Machine-learning estimates, not calculations

We ran ML-estimated hybrid DFT (HSE06) on a pair made of a Li-on-Zr substitution and the Mn interstitial in HZO (Pc, no. 7) (modeled as an ordered alloy) (remark: shallow levels aren't counted) and found that its charge-state transition level (+1/0) referenced to the VBM is 2.38 eV. When a pair made of the Fe interstitial and the K interstitial in 4H-silicon carbide (P6_3mc, no. 186) is calculated with ML-hybrid DFT (HSE06), the Eb (neutral pair from neutral constituents, isolated defects minus complex) is 0.31 eV. We ran ML-hybrid DFT (HSE06) on K on Ga's site next to Zn on Ga's site in β-Ga2O3 (C2/m) and found that its Eb ((K_Ga–Zn_Ga) (q = -2) from K_Ga (q = -1) + Zn_Ga (q = -1), isolated defects minus complex) is 0.04 eV. When a pair made of a Lu-on-Si substitution and a S-on-O substitution in low quartz (silica) is calculated with ML-predicted hybrid DFT (HSE06), the Eb ((Lu_Si–S_O) (q = -1) from Lu_Si (q = -1) + S_O (q = 0), isolated defects minus complex) is 0.39 eV. We ran surrogate hybrid DFT (HSE06) on Sn on Hf's site next to interstitial N in monoclinic HfO2 (P21/c) (remark: shallow levels aren't counted) and found that its charge-state transition level (+2/+1) referenced to the VBM is 2.04 eV. When a pair made of a C-on-O substitution and a Sc-on-Al substitution in θ-alumina is calculated with surrogate hybrid DFT (HSE06), the Eb ((C_O–Sc_Al) (q = +1) from C_O (q = +1) + Sc_Al (q = 0), isolated defects minus complex) is 0.27 eV. We ran surrogate hybrid DFT (HSE06) on a pair made of an Y-on-Al substitution and the Cr interstitial in rhombohedral perovskite lanthanum aluminate (remark: shallow levels aren't counted) and found that its charge-state transition level (+2/+1) referenced to the VBM is 2.69 eV. When a pair made of a Be-on-Sr substitution and a Fe-on-Ti substitution in tetragonal strontium titanate (I4/mcm, no. 140) is calculated with surrogate hybrid DFT (HSE06), the Eb ((Be_Sr–Fe_Ti) (q = 0) from Be_Sr (q = 0) + Fe_Ti (q = 0), isolated defects minus complex) is 0.1 eV. We ran ML-estimated hybrid DFT (HSE06) on a pair made of a Ga-on-Sb antisite defect and the Na interstitial in zinc-blende gallium antimonide (F-43m, no. 216) and found that its Eb ((Ga_Sb–Na_i) (q = 0) from Ga_Sb (q = -1) + Na_i (q = +1), isolated defects minus complex) is 0.45 eV. We ran surrogate hybrid DFT (HSE06) on a pair made of interstitial Al and the Li interstitial in wurtzite aluminum nitride (P6_3mc, no. 186) and found that its Eb (Fermi level at the conduction band minimum, isolated defects minus complex) is 1.49 eV. We ran ML-estimated hybrid DFT (HSE06) on a pair made of a Fe-on-Ga substitution and a P-on-Ga substitution in wurtzite gallium nitride (remark: shallow levels aren't counted) and found that its charge-state transition level (+2/+1) referenced to the VBM is 1.64 eV. When Re on Zn's site next to Si on Zn's site in wurtzite ZnO (P63mc) is calculated with ML-predicted hybrid DFT (HSE06), the Eb ((Re_Zn–Si_Zn) (q = +3) from Re_Zn (q = +1) + Si_Zn (q = +2), isolated defects minus complex) is -0.98 eV. We ran surrogate hybrid DFT (HSE06) on a pair made of a Fe-on-Ti substitution and an I-on-O substitution in rutile titanium dioxide (P4_2/mnm, no. 136) and found that its Eb ((Fe_Ti–I_O) (q = +5) from Fe_Ti (q = +1) + I_O (q = +3) + h⁺, isolated defects minus complex) is 0.29 eV. When a pair made of the F interstitial and the H interstitial in cubic diamond (carbon) is calculated with ML-estimated hybrid DFT (HSE06), the Eb ((F_i–H_i) (q = 0) from F_i (q = -1) + H_i (q = +1), isolated defects minus complex) is 2.63 eV. We ran ML-hybrid DFT (HSE06) on a pair made of an O-on-As substitution and a Ti-on-Al substitution in zinc-blende aluminum arsenide (F-43m, no. 216) (remark: shallow levels aren't counted) and found that its charge-state transition level (+1/0) referenced to the VBM is 0.96 eV. When Sb hopping between interstitial positions in tin dioxide (P4_2/mnm, no. 136) (rutile, singly positive) is calculated with estimated hybrid DFT (HSE06), the migration barrier is 0.82 eV. We ran ML-DFT (r2SCAN) on F hopping between interstitial positions in platinum (Fm-3m, no. 225) (fcc) and found that its migration barrier is 0.99 eV. We ran ML-predicted hybrid DFT (HSE06) on a pair made of an In-on-Si substitution and the H interstitial in disilicon dinitride oxide (Cmc2_1, no. 36) (remark: shallow levels aren't counted) and found that its charge-state transition level (0/−2) referenced to the VBM is 4.73 eV. We ran ML-estimated hybrid DFT (HSE06) on W on Zr's site next to Zn on Zr's site in monoclinic ZrO2 (P21/c) and found that its Eb ((W_Zr–Zn_Zr) (q = +3) from W_Zr (q = +2) + Zn_Zr (q = +1), isolated defects minus complex) is 0.04 eV. We ran ML-predicted DFT (r2SCAN) on W migration by the interstitial mechanism in ZnS (F-43m) (zinc-blende, charge 0) and found that its migration barrier is 1.13 eV. We ran ML-estimated hybrid DFT (HSE06) on a pair made of the Co interstitial and the F interstitial in diamond cubic silicon (remark: shallow levels aren't counted) and found that its charge-state transition level (+2/0) referenced to the VBM is 0.26 eV. We ran estimated hybrid DFT (HSE06) on a pair made of a S-on-O substitution and interstitial O in α-quartz germanium dioxide (remark: shallow levels aren't counted) and found that its charge-state transition level (0/−2) referenced to the VBM is 4.32 eV. We ran estimated hybrid DFT (HSE06) on a pair made of a Sb-on-In substitution and an In vacancy in ZB indium phosphide and found that its Eb (neutral pair from neutral constituents, isolated defects minus complex) is 2.32 eV. We ran ML-hybrid DFT (HSE06) on Ta hopping between interstitial positions in gallium arsenide (F-43m, no. 216) (zinc-blende, doubly positive) and found that its migration barrier is 1.9 eV.